Neural-network predictions for real and hypothetical materials (not calculations):

When paired Mg-on-B and B-on-Mg antisites in LaMgB12 [No. 123] (charge: 0) is calculated with ML-r²SCAN, the defect formation energy E_form of a closely spaced antisite pair is 5.00 eV.

We ran ML-r²SCAN on paired Nb-on-K and K-on-Nb antisites in KNbO3 [No. 99] (charge: 0) and found that its defect formation energy E_form of a closely spaced antisite pair is 4.92 eV.

We ran ML-r²SCAN on paired Sb-on-V and V-on-Sb antisites in SbVO5 [No. 14] (charge: 0) and found that its defect formation energy E_form of a closely spaced antisite pair is 1.56 eV.

When As and Sb on each other's sites in In4Sb3As [P-43m] (charge: 0) is calculated with ML-r2SCAN+rVV10, the defect formation energy E_form of a closely spaced antisite pair is -0.13 eV.

When Cu and Zn on each other's sites in Sr2Cu2ZnO2Se2 [I4/mmm] (charge: 0) is calculated with ML-r²SCAN, the defect formation energy E_form of a closely spaced antisite pair is 1.77 eV.

When paired Rh-on-Si and Si-on-Rh antisites in Rh2Si [No. 62] (charge: 0) is calculated with ML-r²SCAN, the defect formation energy E_form of a closely spaced antisite pair is 2.80 eV.

We ran ML-r2SCAN+rVV10 on Ga and Te on each other's sites in Ga3Te4 [R-3m] (charge: 0) and found that its defect formation energy E_form of a closely spaced antisite pair is 1.88 eV.

We ran ML-r²SCAN on paired Se-on-As and As-on-Se antisites in NaAsSe2 [No. 7] (charge: 0) and found that its defect formation energy E_form of a closely spaced antisite pair is 1.34 eV.

When paired Ru-on-Sr and Sr-on-Ru antisites in Ra3SrRu2S3O7 [No. 62] (charge: 0) is calculated with ML-r²SCAN, the defect formation energy E_form of a closely spaced antisite pair is 3.92 eV.

When paired Sb-on-Bi and Bi-on-Sb antisites in Mg6Bi3Sb [No. 148] (charge: 0) is calculated with ML-r2SCAN+rVV10, the defect formation energy E_form of a closely spaced antisite pair is 0.03 eV.

We ran ML-r²SCAN on paired Ba-on-La and La-on-Ba antisites in Ba2LaPO6 [No. 12] (charge: 0) and found that its defect formation energy E_form of a closely spaced antisite pair is 1.77 eV.

We ran ML-r²SCAN on paired In-on-Sb and Sb-on-In antisites in Zr5InSb3 [No. 193] (charge: 0) and found that its defect formation energy E_form of a closely spaced antisite pair is 0.96 eV.

We ran ML-r²SCAN on paired Zr-on-Hf and Hf-on-Zr antisites in HfZr2Sb2 [No. 127] (charge: 0) and found that its defect formation energy E_form of a closely spaced antisite pair is 0.29 eV.

We ran ML-r2SCAN+rVV10 on paired Cl-on-I and I-on-Cl antisites in Cs4ICl3 [No. 65] (charge: 0) and found that its defect formation energy E_form of a closely spaced antisite pair is -0.17 eV.

When paired Pt-on-Si and Si-on-Pt antisites in BaPtSi [No. 198] (charge: 0) is calculated with ML-r²SCAN, the defect formation energy E_form of a closely spaced antisite pair is 2.22 eV.

We ran ML-r²SCAN on paired Ir-on-Mg and Mg-on-Ir antisites in SmIr2Mg [No. 51] (charge: 0) and found that its defect formation energy E_form of a closely spaced antisite pair is 1.77 eV.

We ran ML-r²SCAN on paired Ir-on-Ru and Ru-on-Ir antisites in Cd2RuIrO6 [No. 12] (charge: 0) and found that its defect formation energy E_form of a closely spaced antisite pair is -0.03 eV.

We ran ML-r²SCAN on paired Mn-on-Nb and Nb-on-Mn antisites in TiNbMn2 [No. 123] (charge: 0) and found that its defect formation energy E_form of a closely spaced antisite pair is 0.54 eV.

When paired Rh-on-Zn and Zn-on-Rh antisites in Rh3Zn2Si [No. 164] (charge: 0) is calculated with ML-r²SCAN, the defect formation energy E_form of a closely spaced antisite pair is 2.07 eV.

When Ir and Zr on each other's sites in ZrRhIr2 [P4/mmm] (charge: 0) is calculated with ML-r²SCAN, the defect formation energy E_form of a closely spaced antisite pair is 2.72 eV.

We ran ML-r²SCAN on paired V-on-Ti and Ti-on-V antisites in TiV2Mn3 [No. 123] (charge: 0) and found that its defect formation energy E_form of a closely spaced antisite pair is 0.32 eV.

When S and Co on each other's sites in CoSO4 [Pnma] (charge: 0) is calculated with ML-r²SCAN, the defect formation energy E_form of a closely spaced antisite pair is 5.23 eV.

When paired Fe-on-Si and Si-on-Fe antisites in Fe3Si [No. 4] (charge: 0) is calculated with ML-r²SCAN, the defect formation energy E_form of a closely spaced antisite pair is 0.83 eV.

When Al and Y on each other's sites in YAl7N8 [Cm] (charge: 0) is calculated with ML-r²SCAN, the defect formation energy E_form of a closely spaced antisite pair is -1.14 eV.